Estimates for ideal, clean interfaces

Compound; Method; Remark; Work per unit area to separate the interface into two free surfaces [J m-2]
L10 MnPt(001) on a cubic CaSe(100) substrate; surrogate r2SCAN+rVV10; this method failed a lab check: work of separation; 1.4
fcc Cu(111) on an α-GaGeTe(0001) substrate; surrogate r2SCAN+rVV10; this method failed a lab check: work of separation; 0.7